compound; space group; system; theory; remark; result
Os in Ta at 550 K; -; -; ML-r2SCAN; -; intergranular segregation free energy -0.38 eV
Ca2Ga(CN2)2N; P21; Ga vacancy; ML-r2SCAN+rVV10 with HSE06 band edges; further charges may be stable; ε(0/1+) − Ev 1.28 eV
NaNi2AtO6; No. 146; -; ML-r2SCAN+U and HSE06; -; static dielectric constant ε0 10.7
W3MoO2S6; No. 216; -; ML-r2SCAN and r2SCAN+rVV10; -; static dielectric constant ε0 10.8
Sn (tin); No. 227; Cu as a dilute alloying solute; ML-r2SCAN; -; impurity solution energy relative to its pure element 1.29 eV
La2Ag2O2TeSe; No. 99; -; ML-r2SCAN; -; ε∞ 7.18
Tl2Ni3S4; No. 69; V(Tl) center, in the growth limit that most favours this defect; ML-r2SCAN+rVV10 with HSE06 band edges; further charges may be stable; formation energy with the Fermi level at midgap 0.26 eV
Y7Cu16MoO32; No. 5; -; ML-r2SCAN+U+rVV10; -; B0 179 GPa
β-Al0.5In0.25Ga1.25O3/β-AlIn0.5Ga0.5O3 on β-Al0.5Ga1.5O3(001); -; -; an ML model of a dielectric-dependent hybrid + SOC; this method failed a lab check; valence band offset ΔEv (positive if lower in the second layer) 0.00 eV
ZrTiIr4Zn2; No. 123; -; ML-r2SCAN; -; G 100 GPa
monolayer SnS2 on Y(0001); -; -; ML-r2SCAN+rVV10 with HSE06 band edges; this method failed a lab check; ΦBn 0.74 eV
ScNbO4 (scandium niobate); No. 88; temp. 300 K; ML-r2SCAN; -; lattice contribution to thermal conductivity in the isotopically pure limit 3.7 W/(m·K)
ZnPdF4; No. 65; -; ML-r2SCAN; -; hole mass 2.82 m0
glassy Zn0.73Al0.14W0.13O1.33; -; -; ML-r2SCAN+rVV10; a learned potential made the glass; Young modulus 85 GPa
Pm-3m Ti3InN(110) on P-4m2 AlInAs2(100) [zincblende (110)]; -; -; ML-r2SCAN+rVV10; this method failed a lab check; ideal work of separation 2.85 J m-2
interface between VNi3 and AlGaN2(000-1); -; -; ML-r2SCAN with HSE06 band edges; this method failed a lab check; ΦBn 2.01 eV
CuBe3CoO5(0001) surface; No. 160; from the bulk band edges; ML-r2SCAN; -; VBM depth below vacuum 4.31 eV
Sr2ZnMgN; No. 11; -; ML-r2SCAN+rVV10; -; Drude plasma frequency 2.93 eV
NaCa4BiPb2O10; No. 69; -; ML-r2SCAN+U and HSE06; -; ε∞ 4.34
amorphous Sb41Ge10H30Te19; -; -; ML-r2SCAN with HSE06's shift; "a learned potential made the glass; this method failed a lab check"; predicted band gap energy by the Tauc method 0.70 eV
V3Mo(001) surface; No. 123; -; ML-r2SCAN; -; vacuum work function 3.75 eV
GaSiS3; No. 162; -; ML-r2SCAN+rVV10; -; electron effective mass 0.31 m0
interface between Fe and SiGe(110); -; -; ML-r2SCAN with HSE06 band edges; this method failed a lab check; ΦBn 0.64 eV
RbNbS3; No. 36; -; ML-r2SCAN+rVV10; -; E_f -1.31 eV/atom
Bi(0001) on CaWO4(001) (scheelite structure); -; -; ML-r2SCAN+rVV10 with HSE06 band edges; -; ΦBn 1.22 eV
YSF(10-10)/MoSe2(0001) interface; -; -; ML-r2SCAN+rVV10; this method failed a lab check; ideal work of separation 0.22 J m-2
KZr4BiTe4; No. 215; -; ML-PBEsol; -; B0 60 GPa
Mg5Be7As8; No. 11; -; ML-r2SCAN+rVV10, quasi-harmonic to first order; -; mean linear thermal expansion coefficient at 300 K from r2SCAN 13.1 ppm/K
Ti2Nb3Zn; No. 164; -; ML-r2SCAN; -; predicted E_gap 0.00 eV
Ni in the Ir matrix (T = 500 K); -; -; ML-r2SCAN; -; intergranular segregation free energy -0.23 eV
NaAgTe; Pnma; at 300 K; ML-r2SCAN+rVV10; -; lattice contribution to thermal conductivity in the isotopically pure limit 0.48 W/(m·K)
Pm-3m MgAg(100) on Fm-3m Rb2PtBr6(110); -; -; ML-r2SCAN+rVV10; this method failed a lab check; ideal work of separation 1.21 J m-2